Approximate values: calculated results with some random noise added.

Note that the approximate HSE06 migration energy barrier E_m parallel to the (1 0 0) plane for In_i diffusion in monoclinic zirconia (singly positive) is 2.12 eV.
As for ML WSSe (Se side down) supported on Ta(110) (remark: this method failed a lab check: a barrier's change between two contacts, against spectra), the p-type SBH with approximate r2SCAN+rVV10 with HSE06 band edges comes out at about 1.0 eV.
Note that the approximate r2SCAN dopant energy at the interface relative to that in bulk GaN for the Al0.25Ga0.75N/GaN(0001) heterostructure with an interfacial N atom replaced by As (0.71×10¹⁴/cm²) is about -0.03 eV.
Using approximate HSE06, we find that the 3D migration barrier for Pt_i diffusion in diamond-cubic germanium (net charge 0) is about 0.27 eV.
Estimated 3D migration barrier for Br_i diffusion in wurtzite gallium nitride (singly negative) (approximate r2SCAN): about 1.18 eV.
Entry for Cm ScAl3N4(010) [wurtzite (11-20)] on Pmc21 InGaN2(010) [wurtzite (10-10)]: approximate r2SCAN+rVV10 with HSE06 band edges conduction band offset ΔE_c (positive if lower in InGaN2) = 2.8 eV.
The change in band offsets (germanium relative to silicon) for Sn_Ge or Sn_Si at the Ge/Si(110) interface (0.8×10¹⁴/cm²), according to approximate r2SCAN, is 0.00 eV.
According to approximate PBE0, the binding energy for (F_O-V_O)^1+ formed from F_O^1+ + V_O^0 (energy cost of separating the pair) for F on O's site next to a vacancy of O in Si2N2O (Cmc21) equals about -0.2 eV.
The approximate HSE06 interface segregation energy E_seg with respect to bulk Ge for interstitial H at the Ge/Si(111) interface (1.95×10¹⁴/cm²) is -0.01 eV.
For a vacancy–oxygen defect pair (V_B–O_N) in boron nitride (F-43m, No. 216), the approximate HSE06 (0/1+) level's depth below the conduction band minimum is about 5.46 eV.
Q: What is the approximate r2SCAN dopant energy at the interface relative to that in bulk Si0.5Ge0.5 for the Si0.5Ge0.5/Si(110) heterostructure with an interfacial Ge or Si atom replaced by Sb (0.6×10¹⁴/cm²) (remark: the alloy is an ordered stand-in)? A: 0.10 eV.
When Cr solute in Pt at 900 K is treated with approximate r2SCAN, the segregation energy at the most favorable site is about -0.21 eV.
Using approximate r2SCAN with HSE06 band edges, we find that the n-type SBH for PtBi2 on a 4H-SiC(0001) substrate (remark: this method failed its lab check) is 1.99 eV.
Next is the 2D heterostructure SnSe2/Bi2Te3 (remark: this method failed a lab check: barrier for holes), where approximate r2SCAN+rVV10 with HSE06 band edges puts the valence band offset ΔE_v (positive if lower in SnSe2) at 0.49 eV.
The metastable (1+/2+) level relative to the valence band maximum that approximate r2SCAN assigns to a nitrogen–boron defect pair (N_O–B_Mg) in B1 magnesium oxide is about -0.18 eV.
Based on approximate r2SCAN, the metastable (1+/2+) level relative to the valence band maximum for an yttrium–carbon defect pair (Y_Al–C_N) in wurtzite aluminum nitride is estimated at about -0.20 eV.
At the approximate r2SCAN level, the impurity-vacancy binding energy (positive for attraction) for Nb migration by the vacancy mechanism in Pt (Fm-3m, fcc, on Pt's site, paired with a vacancy of Pt) (remark: The lowest form has the vacancy as far from the guest as the definition allows, so they may repel, and be kept together only by the definition) is about 0.1 eV.
